amorphous Co70Zr22Ta8 | ML-DFT (r2SCAN) (remark: a learned potential made the glass; the modulus is about 15% above a fully relaxed glass's) | E-modulus: 131 GPa
ScWAu4 (P4/mmm) | ML-DFT (r2SCAN) | G: 49 GPa
amorphous 83SiO2·17Ta2O5 | ML-hybrid DFT (HSE06) (remark: a learned potential made the glass) | estimated energy gap including band tails: 5.35 eV
amorphous 93SiO2·7CaO | ML-DFT (r2SCAN) (remark: a learned potential made the glass) | static dielectric constant ε0: 4.44